{"formula": "rhombohedral Ba₃P₂O₈(0001)/rhombohedral MgPdF₆(011̄2)", "xc": "ML-r²SCAN+rVV10", "shortest film–substrate distance [angstrom]": 2.7}
{"formula": "(101̄1)-oriented CoO₆ScSr₃ surface", "sg": "R3̄c", "xc": "ML-r²SCAN+U", "energy of occupied surface states above the valence band maximum [eV]": 0.38}
{"formula": "Cu₂HfHo₄O₅Se₆", "sg": "C2/c", "xc": "ML-DFT-r2SCAN", "Fröhlich coupling constant α for electrons": 1.6}
{"formula": "titanite-type AlCaFO₄Si", "case": "nitrogen atom occupying a silicon lattice site", "xc": "ML-r²SCAN with HSE06 band edges", "remark": "further charges may be stable", "(+1/0) level's depth below the conduction band minimum [eV]": 4.2}
{"formula": "lanthanum(III) tungstate", "sg": "Pbcn", "xc": "ML-r²SCAN + SOC", "conduction-band spin splitting Δc [meV]": 0}
{"formula": "KLuSe₃", "sg": "P1̄", "xc": "ML-r²SCAN + SOC", "valence-band spin splitting Δv [meV]": 0.0}
{"formula": "MnFe4CoNb2", "sg": "P4mm", "xc": "ML-DFT-r2SCAN", "spontaneous magnetization [T]": 1.37}
{"formula": "NbMoMn4", "sg": "F-43m", "xc": "ML-DFT-r2SCAN", "interband ε2 at 3 eV": 22}
{"formula": "CaNb3O8", "sg": "Cm", "case": "(010) surface", "xc": "ML-DFT-r2SCAN", "direction-averaged surface stress (tensile positive) [N/m]": 1.6}
{"formula": "C₄H₄Cr₂N₂O₆", "sg": "Pbca", "xc": "ML-r²SCAN + SOC", "linear-in-k valence-band spin-splitting parameter [eV Å]": 0.000}
{"formula": "melt-quenched amorphous Ge₁₃C₃₈N₅H₄₄ (at.%, mass density 2.228 g cm⁻³)", "xc": "ML-r²SCAN with HSE06's shift", "remark": "a learned potential made the glass; this method failed a lab check", "optical constant n at 633 nm": 2.23}
{"formula": "Cu3(BO3)(PO4)", "sg": "P-6", "xc": "ML-DFT-r2SCAN", "mh (∥ ab) [mₑ]": 18}
{"formula": "Ti12BiB4Sb3", "sg": "Pm", "xc": "ML-r²SCAN+rVV10", "optical absorption per unit volume of a small spherical particle in water between 400 and 700 nm [μm²/μm³]": 14}
{"formula": "As₂CuHfTb₂", "sg": "I4mm", "xc": "ML-DFT-r2SCAN", "universal anisotropy index (5G_V/GR + KV/KR − 6)": 0.4}
{"formula": "Cr2Zr3P2Te4", "sg": "R-3m", "xc": "ML-r²SCAN+rVV10", "C33 [GPa]": 61}
{"formula": "MgBe2MoN4", "sg": "Pmn21", "xc": "ML-DFT-r2SCAN", "Debye temperature from the mean lattice vibrational frequency [K]": 971}